Machine-learning estimates, not calculations

ML-estimated r²SCAN+rVV10 gives RuB$_2$(100) covered by TiSi(001) a work of interfacial separation of 3.1 J/m2.